Machine-learning estimates for possibly hypothetical materials (not first-principles results):

With ML-r2SCAN+rVV10 with HSE06 band edges, we obtain for the Pd (100) (Fm-3m)/KDyS2 (10-14) (R-3m) contact (remark: this method failed a lab check; 4f levels left out) an n-SBH of 1.15 eV.

With ML-r2SCAN+rVV10 with HSE06 band edges, we obtain for P42/mnm RuO2(100) on P-31m BaSb2O6(11-20) (remark: this method failed a lab check) an n-SBH of 1.82 eV.

With ML-r2SCAN+rVV10 with HSE06 band edges, we obtain for the Zr3Al3C5 (0001) (P6_3/mmc)/CaBr2 (110) (Pnnm) contact (remark: this method failed a lab check) an n-SBH of 1.67 eV.

Calculations on the WC (10-10) (P-6m2)/HgCdTe2 (112) (P-4m2) [zincblende (110)] contact with ML-r2SCAN+rVV10 with HSE06 band edges (remark: this method failed a lab check) yield an n-SBH of -0.36 eV.

With ML-r2SCAN+rVV10 with HSE06 band edges, we obtain for the MoO2 (100) (P4_2/mnm)/Si3N4 (10-10) (P31c) contact (remark: this method failed a lab check) an n-SBH of 4.70 eV.

With ML-r2SCAN+rVV10 with HSE06 band edges, we obtain for Pnma Co2Si(100) on P4mm PbTiO3(100) (remark: this method failed a lab check) an n-SBH of 0.81 eV.

With ML-r2SCAN+rVV10 with HSE06 band edges, we obtain for the NiAl (110) (Pm-3m)/Sr3SiO5 (100) (P4/ncc) contact (remark: this method failed a lab check) an n-SBH of 3.09 eV.

With ML-r2SCAN+rVV10 with HSE06 band edges, we obtain for the YSi2 (10-10) (P6/mmm)/MgB7 (011) (Imma) contact (remark: this method failed a lab check) an n-SBH of 1.02 eV.

Calculations on the MoN (10-10) (P6_3mc)/KYS2 (10-11) (R-3m) contact with ML-r2SCAN+rVV10 with HSE06 band edges (remark: this method failed a lab check) yield an n-SBH of 0.86 eV.

Calculations on the Ni3S2 (10-11) (R32)/Mg2Sn (111) (Fm-3m) contact with ML-r2SCAN+rVV10 with HSE06 band edges (remark: this method failed a lab check) yield an n-SBH of 0.26 eV.

With ML-r2SCAN+rVV10 with HSE06 band edges, we obtain for the TmAu (111) (Pm-3m)/PbClF (001) (P4/nmm) contact, coincidence cell 2 (remark: this method failed a lab check; 4f levels left out) an n-SBH of 0.48 eV.

With ML-r2SCAN+rVV10 with HSE06 band edges, we obtain for the NdZn (110) (Pm-3m)/InGaAs2 (100) (P-4m2) [zincblende (110)] contact (remark: this method failed a lab check; 4f levels left out) an n-SBH of -0.08 eV.

With ML-r2SCAN+rVV10 with HSE06 band edges, we obtain for the AlTi4N3 (0001) (P6_3/mmc)/MgPdF6 (01-12) (R-3) contact (remark: this method failed a lab check) an n-SBH of 1.08 eV.

Calculations on the MoTe2 (001) (P2_1/m)/BaSnO3 (100) (Pm-3m) contact with ML-r2SCAN+rVV10 with HSE06 band edges (remark: this method failed a lab check) yield an n-SBH of 0.93 eV.

With ML-r2SCAN+rVV10 with HSE06 band edges, we obtain for the YSi2 (11-20) (P6/mmm)/ZrOS (100) (P2_13) contact (remark: this method failed a lab check) an n-SBH of 0.88 eV.

Calculations on the Cu3Au (110) (Pm-3m)/Gd3GaO6 (110) (Cmc2_1) contact with ML-r2SCAN+rVV10 with HSE06 band edges (remark: this method failed a lab check; 4f levels left out) yield an n-SBH of 2.02 eV.